Estimated by a model fitted to DFT

Within estimated hybrid DFT (HSE06), Li on the Hf site complexed with Mg on the Hf site in monoclinic HfO₂ in P2₁/c (remark: shallow levels aren't counted) is found to have a (-1/-3) CTL above the VBM of 1.72 eV.
Within surrogate hybrid DFT (HSE06), As on the Mg site complexed with P on the Mg site in rocksalt MgO (remark: shallow levels aren't counted) is found to have a (0/-1) CTL above the VBM of 5.34 eV.
Within estimated hybrid DFT (HSE06), Ti on the Zr site complexed with C at an interstitial site in monoclinic ZrO₂ in P2₁/c (remark: shallow levels aren't counted) is found to have a (+1/0) CTL above the VBM of 2.95 eV.
Within ML-predicted hybrid DFT (HSE06), Cr on the C site complexed with N on the C site in 4H-SiC in P6₃mc (remark: shallow levels aren't counted) is found to have a (+1/0) CTL above the VBM of 2.42 eV.
Within surrogate hybrid DFT (HSE06), Na on the Sn site complexed with F at an interstitial site in rutile SnO₂ in P4₂/mnm (remark: shallow levels aren't counted) is found to have a (-1/-2) CTL above the VBM of 1.32 eV.
Li on Al's site next to Ti on Al's site in α-Al2O3 in R-3c was studied in ML-predicted hybrid DFT (HSE06) (remark: shallow levels aren't counted), where its (+1/0) CTL above the VBM equals 0.82 eV.
Substitutional vanadium complexed with a monovacancy in Ge-I was studied in ML-estimated hybrid DFT (HSE06) (remark: shallow levels aren't counted), where its (0/-1) CTL above the VBM equals 0.09 eV.
Within surrogate hybrid DFT (HSE06), Li on Ca's site next to Ti on Ca's site in CaF2 in Fm-3m (remark: shallow levels aren't counted) is found to have a (-1/-2) CTL above the VBM of 9.34 eV.
Within surrogate hybrid DFT (HSE06), Cr at an interstitial site complexed with Ni at an interstitial site in h-BN in P6₃/mmc (remark: shallow levels aren't counted) is found to have a (+2/+1) CTL above the VBM of 1.51 eV.
Within ML-estimated hybrid DFT (HSE06), Ag on the Si site complexed with Zr on the Si site in alpha-quartz SiO₂ (remark: shallow levels aren't counted) is found to have a (-1/-2) CTL above the VBM of 3.66 eV.
Sr on Ti's site next to Ta on Ti's site in anatase TiO2 in I41/amd was studied in ML-predicted hybrid DFT (HSE06) (remark: shallow levels aren't counted), where its (+3/+2) CTL above the VBM equals 0.69 eV.
Within surrogate hybrid DFT (HSE06), Cl on S's site next to interstitial Cu in 2H-MoS2 in P63/mmc (remark: shallow levels aren't counted) is found to have a (+2/+1) CTL above the VBM of 0.47 eV.